Surrogate-model predictions

1. β-Ga2O3 (C2/m), Br on O's site next to interstitial H: estimated DFT-HSE06 binding energy (positive if they attract) (Br_O(+1) + H_i(+1) → Br_O–H_i(+2)) -0.39 eV
2. wurtzite beryllium oxide (#186), V_O-mediated Br_O diffusion, q=+3: ML-predicted DFT-HSE06 migration barrier 3.42 eV